Surrogate-model predictions

Pm-3m ZrRh3(111) on P-3m1 MgO2H2(0001)
functional: ML-r2SCAN+rVV10
remark: this method failed a lab check: work of separation
work of separation: 0.95 J/m²

Hf<sub>3</sub>Si<sub>2</sub>(111) (P4/mbm)/Mo(111) (Im-3m)
functional: ML-r2SCAN+rVV10
work of separation: 4.4 J/m²

VIr<sub>3</sub>(111) (Pm-3m)/Hf<sub>2</sub>Ge(112) (I4/mcm)
functional: ML-r2SCAN+rVV10
work of separation: 4.55 J/m²

Sm(0001) (P6<sub>3</sub>/mmc)/SrAl<sub>4</sub>O<sub>7</sub>(100) (C2/c)
functional: ML-r2SCAN+rVV10
remark: this method failed a lab check: work of separation
work of separation: 1.27 J/m²

NiTe<sub>2</sub>(0001) (P-3m1)/YNiBi(100) (F-43m)
functional: ML-r2SCAN+rVV10
remark: this method failed a lab check: work of separation
work of separation: 1.26 J/m²

P63/mmc Co(0001) on Cc Cu2SiS3(010)
functional: ML-r2SCAN+rVV10
remark: this method failed a lab check: work of separation
work of separation: 2.04 J/m²

Y<sub>2</sub>BiO<sub>2</sub>(103) (I4/mmm)/InS(010) (Pnnm)
functional: ML-r2SCAN+rVV10
remark: this method failed a lab check: work of separation
work of separation: 1.32 J/m²

4H SiC(11-20)/RhF<sub>3</sub>(01-12) (R-3c)
functional: ML-r2SCAN+rVV10
work of separation: 2.94 J/m²

CaMg<sub>2</sub>N<sub>2</sub>(0001) (P-3m1)/RbDyO<sub>2</sub>(0001) (R-3m)
functional: ML-r2SCAN+rVV10
work of separation: 0.26 J/m²

RhSi(111) (P2<sub>1</sub>3)/Zr(0001) (P6<sub>3</sub>/mmc)
functional: ML-r2SCAN+rVV10
work of separation: 4.73 J/m²

Cu<sub>3</sub>Sn(100) (Pmmn)/Cr<sub>2</sub>O<sub>3</sub>(01-12) (R-3c)
functional: ML-r2SCAN+rVV10
remark: this method failed a lab check: work of separation
work of separation: 1.33 J/m²

Cr(110)/V<sub>2</sub>C(110) interface
functional: ML-r2SCAN+rVV10
remark: this method has passed no lab check, and failed one on pairs that react
work of separation: 3.95 J/m²

NbSe<sub>2</sub>(0001) (P6<sub>3</sub>/mmc)/C(100) (Fd-3m)
functional: ML-r2SCAN+rVV10
remark: this method failed a lab check: work of separation
work of separation: 1.27 J/m²

CsCl(110) (Pm-3m)/InS(100) (Pnnm)
functional: ML-r2SCAN+rVV10
work of separation: 0.24 J/m²

Fe<sub>3</sub>Al<sub>2</sub>Si<sub>4</sub>(021) (Cmcm)/PtTe(0001) (R-3m)
functional: ML-r2SCAN+rVV10
work of separation: 1.34 J/m²

SmRh(110) (Pm-3m)/GaN(110) (F-43m)
functional: ML-r2SCAN+rVV10
remark: this method failed a lab check: work of separation
work of separation: 2.5 J/m²

Fm-3m HoTe(100) on Pnma ZrGe(010)
functional: ML-r2SCAN+rVV10
work of separation: 1.53 J/m²

Ag(001)/Sc<sub>2</sub>Si<sub>2</sub>O<sub>7</sub>(110) interface
functional: ML-r2SCAN+rVV10
remark: this method failed a lab check: a work of adhesion's change between two substrates
work of separation: 0.58 J/m²

ZrNi<sub>3</sub>(10-10) (P6<sub>3</sub>/mmc)/BaNb<sub>4</sub>O<sub>6</sub>(100) (P4/mmm)
functional: ML-r2SCAN+rVV10
work of separation: 3.31 J/m²

P63/mmc Tc(10-11) on Pm-3m RuAl(111)
functional: ML-r2SCAN+rVV10
work of separation: 5.24 J/m²

SiGe(110) (F-43m)/CuGaSe<sub>2</sub>(110) (I-42d)
functional: ML-r2SCAN+rVV10
work of separation: 1.84 J/m²

Cmcm CaTi2O4(001) on Fm-3m K2PtCl6(100)
functional: ML-r2SCAN+rVV10
remark: this method failed a lab check: work of separation
work of separation: 1.68 J/m²

FeRh(100) (Pm-3m)/Cu<sub>15</sub>Si<sub>4</sub>(100) (I-43d)
functional: ML-r2SCAN+rVV10
work of separation: 3.56 J/m²

Sb(0001)/ScN(001) interface
functional: ML-r2SCAN+rVV10
remark: this method failed its lab check
work of separation: 0.53 J/m²

CsCl(110) (Pm-3m)/LaCuOSe(102) (P4/nmm)
functional: ML-r2SCAN+rVV10
work of separation: 0.55 J/m²

NiGe(001) (Pnma)/Ti<sub>9</sub>Se<sub>2</sub>(010) (Pbam)
functional: ML-r2SCAN+rVV10
work of separation: 2.29 J/m²

P6/mmm BaAg5(11-21) on R-3c Ti2O3(01-12)
functional: ML-r2SCAN+rVV10
work of separation: 1.15 J/m²

P63mc MoN(11-20) on Im-3m Fe(110)
functional: ML-r2SCAN+rVV10
work of separation: 3.83 J/m²

Be(0001) on B-ended TiB2(0001) (aluminium diboride structure)
functional: ML-r2SCAN+rVV10
remark: this method has passed no lab check, and failed one on pairs that react
work of separation: 3.98 J/m²

La<sub>2</sub>O<sub>2</sub>S(0001) (P-3m1)/InN(0001)A (P6<sub>3</sub>mc)
functional: ML-r2SCAN+rVV10
work of separation: 1.66 J/m²

Co<sub>2</sub>MnGe(110) (Fm-3m)/PrPt<sub>2</sub>(100) (Fd-3m)
functional: ML-r2SCAN+rVV10
work of separation: 3.21 J/m²

Y<sub>2</sub>C(10-14) (R-3m)/Bi<sub>2</sub>Te<sub>3</sub>(0001) (R-3m)
functional: ML-r2SCAN+rVV10
remark: this method failed a lab check: work of separation
work of separation: 1.95 J/m²